ML-r2SCAN+rVV10 predicts that the (0001) surface of Ba6In4GeP3 (R-3m) has a specific surface energy of 0.57 J m⁻².
ML-r2SCAN+rVV10 predicts that Cs10CoAs14O4At2 (P1) has a ΔE_f of -0.90 eV atom⁻¹.
ML-r2SCAN+rVV10 with HSE06 band edges gives monazite-structured LaPO4(001) covered by Fe(110) an n-type SBH of 2.96 eV.
ML-DFT (r2SCAN) predicts that MgP2O6 (C2/c) has a shear modulus G of 51 GPa.